Machine-learning estimates, not calculations

Q: What does surrogate HSE06 give for Si on the C site next to a Cl_i interstitial in 4H-SiC?
A: The binding energy for E_F pinned at mid-gap is 0.62 eV.

Task: estimate the ML-HSE06 result for Ti replacing a Hf atom beside Lu on the Hf site in polar orthorhombic HfO2.
Answer: neutral binding energy 0.24 eV

Task: estimate the ML-HSE06 result for the Sr_Zr substitutional defect and the Re_Hf substitutional defect on neighbouring sites in Hf0.5Zr0.5O2 in hafnia's polar orthorhombic form, with Hf and Zr in alternate (001) planes (remark: shallow levels aren't counted).
Answer: -1/-2 thermodynamic level below the CBM 1.53 eV

Task: estimate the ML-HSE06 result for substitutional F on the O site and C occupying one Zr site on neighbouring sites in monoclinic ZrO2.
Answer: binding energy (attraction positive) for C_Zr(+2) + F_O(+1) → C_Zr–F_O(+3) 0.4 eV

Q: What does ML-predicted HSE06 give for In on Ga's site next to interstitial Fe in wurtzite GaN (remark: shallow levels aren't counted)?
A: The ε(+1/0) measured down from the conduction band edge is 0.6 eV.

Task: estimate the ML-HSE result for a silicon interstitial adjacent to interstitial vanadium in silicon (remark: shallow levels aren't counted).
Answer: acceptor ionization energy (−/0) 1.1 eV

Q: What does ML-HSE06 give for Ga on Si's site next to Hf on Si's site in ZrSiO4 (I41/amd)?
A: The neutral-state association energy is 0.12 eV.

Q: What does ML-predicted HSE06 give for the Cl_N-Ni_i pair in cubic BN?
A: The binding energy (positive if they attract) (Cl_N(0) + Ni_i(-1) → Cl_N–Ni_i(-1)) is 2.85 eV.

Task: estimate the estimated HSE06 result for mobile interstitial Cu [+2] in SiO2 (P3221) (α-quartz).
Answer: activation energy for migration 0.11 eV

Task: estimate the ML-predicted HSE06 result for the V_O-Be_i pair in β-Ga2O3 (remark: shallow levels aren't counted).
Answer: +4/+2 level relative to the VBM 2.05 eV

Q: What does ML-HSE06 give for La on Al's site next to Mn on Al's site in alpha-Al2O3 (R-3c)?
A: The binding energy in the neutral charge state is 0.43 eV.

Task: estimate the ML-estimated HSE06 result for the nearest-neighbour pair of Cd at a site normally held by Al and O substituting for N in wurtzite AlN (remark: shallow levels aren't counted).
Answer: ε(0/-2) above the valence band maximum 5.52 eV

Task: estimate the estimated HSE06 result for C on the Ge site next to Pd at a Ge site in diamond-cubic Ge.
Answer: binding energy (positive if they attract) (between neutral defects) 0.46 eV